Surrogate-model predictions

Br migration by the interstitial mechanism in BeO (space group P63mc) (wurtzite, charge +1) was studied in ML-estimated HSE06, where its migration barrier equals 1.95 eV.

Cu on Cd's site next to interstitial Ni in zinc-blende CdTe (space group F-43m) was studied in ML-estimated HSE06 (remark: shallow levels aren't counted), where its transition level above valence band (+1/0) equals 0.68 eV.

The complex formed by a substitutional Lu impurity at the Al site and a substitutional Mn impurity at the Al site (Lu(Al)–Mn(Al)) in wurtzite aluminum nitride was studied in ML-estimated HSE06, where its binding energy (positive if they attract) (Lu_Al(0) + Mn_Al(+2) → Lu_Al–Mn_Al(+2)) equals 0.13 eV.

Within ML-estimated HSE06, the complex formed by a substitutional As impurity at the O site and a missing Hf atom (As(O)–V(Hf)) in m-hafnium oxide is found to have a binding energy (positive if they attract) (between neutral defects) of 7.01 eV.

Migration of the Fe interstitial in rutile tin dioxide (triply positive) was studied in surrogate r²SCAN, where its migration barrier equals 0.6 eV.

Within surrogate HSE06, N on C's site next to Si on C's site in C (space group Fd-3m) (remark: shallow levels aren't counted) is found to have a transition level above valence band (+1/0) of 3.58 eV.

The complex formed by a substitutional Ag impurity at the Si site and a substitutional Al impurity at the Si site (Ag(Si)–Al(Si)) in alpha-quartz silica was studied in ML-predicted HSE06 (remark: shallow levels aren't counted), where its transition level above valence band (+1/0) equals 0.49 eV.

Within ML-predicted r²SCAN, As migration by the interstitial mechanism in ZrSiO4 (space group I41/amd) (zircon-type, charge +5) is found to have a migration barrier of 1.38 eV.